Values estimated by a neural network for real and hypothetical materials:

- trigonal H$_5$C$_4$N$_3$ (P$\bar{3}$c1), (11$\bar{2}$3) facet: ML-r²SCAN ionization potential 6.09 eV
- cubic WTeS (P2$_1$3), (100) facet: ML-r2SCAN+rVV10 ionization potential 4.88 eV
- Sr2Mg2As2Se (R-3m), (01-15) surface: ML-r2SCAN+rVV10 ionization potential 4.03 eV
- triclinic Na$_2$Mo$_3$Se$_4$ (P$\bar{1}$), (01$\bar{1}$) facet: ML-r2SCAN+rVV10 ionization potential 4.05 eV
- orthorhombic germanium diselenide (Ibam), (110) facet: ML-r²SCAN ionization potential 6.05 eV
- trigonal SrAlIO$_6$ (P$\bar{3}$1c), (0001) facet: ML-r²SCAN ionization potential 4.40 eV
- orthorhombic CaMgTiO$_4$ (Pnma), (101) facet: ML-r²SCAN ionization potential 5.29 eV
- tetragonal Cs$_2$SeI$_4$ (P4/mmm), (111) facet: ML-r2SCAN+rVV10 ionization potential 5.41 eV
- rhombohedral lead metaniobate (R$\bar{3}$m), (0001) facet: ML-r²SCAN ionization potential 5.74 eV
- rhombohedral InGeCl$_3$ (R3c), (10$\bar{1}$4) facet: ML-r2SCAN+rVV10 ionization potential 6.18 eV
- rhombohedral HgZrF$_6$ (R$\bar{3}$), (10$\bar{1}$4) facet: ML-r2SCAN+rVV10 ionization potential 9.30 eV
- NaPr(SeO4)2 (P-1), (001) surface: ML-r²SCAN (remark: 4f levels left out) ionization potential 8.00 eV
- monoclinic K$_2$HfMgSe$_2$S$_2$ (P2/m), (110) facet: ML-r²SCAN ionization potential 4.47 eV
- tetragonal Ca$_2$AgF$_6$ (P4$_2$/mnm), (101) facet: ML-r²SCAN ionization potential 6.90 eV
- rhombohedral As$_2$S$_2$Se (R$\bar{3}$m), (0001) facet: ML-r2SCAN+D4 ionization potential 5.72 eV
- cubic cesium iodide (Pm$\bar{3}$m), (110) facet: ML-r2SCAN+rVV10 ionization potential 5.31 eV
- tetragonal Mg$_2$(SO$_4$)S (I$\bar{4}$2d), (103) facet: ML-GGA-PBEsol ionization potential 5.54 eV
- orthorhombic BeZnS$_2$ (Pca2$_1$), (010) facet: ML-r²SCAN ionization potential 6.60 eV
- monoclinic Al$_2$Nb$_4$O$_{13}$ (C2/m), (11$\bar{2}$) facet: ML-r²SCAN ionization potential 7.17 eV
- triclinic HfZr$_3$Ti$_2$O$_{12}$ (P$\bar{1}$), (010) facet: ML-r²SCAN ionization potential 7.61 eV
- monoclinic C2AS (Cc), (20$\bar{1}$) facet: ML-r²SCAN ionization potential 6.02 eV
- triclinic Cu$_5$O$_2$(VO$_4$)$_2$ (P$\bar{1}$), (111) facet: ML-r2SCAN+U+rVV10 ionization potential 6.92 eV
- trigonal KYZn$_2$Te$_4$ (P$\bar{3}$m1), (01$\bar{1}$2) facet: ML-r2SCAN+rVV10 ionization potential 4.90 eV
- trigonal lutetium oxysulfide (P$\bar{3}$m1), (0001) facet: ML-r2SCAN+rVV10 ionization potential 5.56 eV
- orthorhombic V$_2$Se$_2$O$_9$ (Fdd2), (010) facet: ML-r²SCAN ionization potential 8.46 eV
- monoclinic ordered Mg$_{0.4}$Cd$_{0.2}$Zn$_{0.4}$Te (C2), (30$\bar{1}$) facet: ML-r2SCAN+rVV10 ionization potential 5.73 eV
- tetragonal Ca$_2$CuAlO$_3$S (P4/nmm), (102) facet: ML-r²SCAN ionization potential 3.08 eV
- triclinic C$_{26}$H$_{26}$S$_2$ (P$\bar{1}$), (023) facet: ML-r2SCAN+rVV10 ionization potential 4.65 eV
- monoclinic Ga$_6$Sn$_3$Te$_2$Se (P2$_1$), (110) facet: ML-r2SCAN+rVV10 ionization potential 4.80 eV
- CCl3F (Pnma), (100) surface: ML-r2SCAN+rVV10 ionization potential 7.80 eV
- tetragonal AgB$_3$P$_2$S$_2$ (P$\bar{4}$m2), (114) facet: ML-r²SCAN ionization potential 5.43 eV
- LiYb(CO3)2 (C2/c), (021) surface: ML-r²SCAN ionization potential 7.08 eV